formula & symmetry & case & functional & result \\
\hline
In1 Pd1 Se3 & P$\bar{3}$1m, #162 & P interstitial & ML-r2SCAN+rVV10, against HSE06's band edges & defect's deepest level, from the nearer band edge 0.23 eV \\
In4 Nb4 Pt1 Rh3 Zn4 & P3m1, #156 & - & ML-r2SCAN & interband ε2 (1 eV) 30 \\